ML estimates for real and hypothetical materials (not calculations).

According to ML-DFT-r2SCAN, Li3CeLa2S6 in C2/m has a conduction-band effective mass of 0.9 m_e.

According to ML-DFT-r2SCAN, YTiPO6 in P312 has a conduction-band effective mass of 2.1 m_e.

At the ML-DFT-r2SCAN level, CaCdBe2F8 in I-4 shows a conduction-band effective mass of 0.7 m_e.

At the ML-r2SCAN+rVV10 level, Ag2ZnBr4 in Pmn21 shows a conduction-band effective mass of 0.3 m_e.

According to ML-r2SCAN+U, SnV2O4 in I41/a has a conduction-band effective mass of 1.1 m_e.

According to ML-r2SCAN+rVV10, K3Ac2YS6 in C2/m has a conduction-band effective mass of 0.6 m_e.

According to ML-r2SCAN+rVV10, C8H8Cu3I3N6S in P-1 has a conduction-band effective mass of 6 m_e.

According to ML-DFT-r2SCAN, NaSrBr3 in R-3 has a conduction-band effective mass of 0.4 m_e.